1. Na₇TlCl₈ in Fm-3m: ML-r2SCAN+rVV10 cohesive energy 3.28 eV/atom
2. FEu₄Au₂ in P4₂/mnm: ML-DFT-r2SCAN cohesive energy 3.85 eV/atom
3. La₇PS₅ in C2/m: ML-DFT-r2SCAN cohesive energy 5.73 eV/atom
4. Y₂MgS₃ in R-3c: ML-r2SCAN+rVV10 cohesive energy 5.32 eV/atom
5. SrSnTe₂ in R-3m: ML-DFT-r2SCAN cohesive energy 3.50 eV/atom
6. Zr₄Cu₇Ge₂BiC₂ in Pm: ML-DFT-r2SCAN cohesive energy 5.09 eV/atom
7. BaSnN in P4/nmm: ML-DFT-r2SCAN cohesive energy 3.90 eV/atom
8. Sr₂Ni₅As₅ in Pmmm: ML-DFT-r2SCAN cohesive energy 3.99 eV/atom